compound; space group; theory; lowest Drude plasma frequency [eV]
SrLa6Ni5Sb3Pd15; Pmmm; ML-r2SCAN; 1.45
Y5Ge3C; P63/mcm; ML-r2SCAN; 1.21
La4Bi2SbMg; P2/m; ML-r²SCAN+rVV10; 1.88
Zn4P3; Pnma; ML-r2SCAN; 1.19
Cr5AsS5; C2/m; ML-r2SCAN; 1.26
La12NbAl3; P4/mmm; ML-r2SCAN; 2.47
Dy2Fe12P7; Pm; ML-r2SCAN; 0.95
Sm2AlCo2RuPb; P4mm; ML-r2SCAN; 1.77
MgLaCo4; Cmmm; ML-r2SCAN; 2.41
Au2Ni2PdO6; C2/m; ML-r²SCAN+U; 1.45
Ta11GaSi24; C2; ML-r2SCAN; 2.57
CaCu4Ag8; I4/mmm; ML-r2SCAN; 5.82
Fe4Ni2Pt; Cmmm; ML-r2SCAN; 5.27
Sr3LiAl2Rh7; C2/m; ML-r2SCAN; 1.66
Ca2Ni2Al3; C2/m; ML-r2SCAN; 3.08
Ti4Ag3Rh; R-3m; ML-r2SCAN; 2.66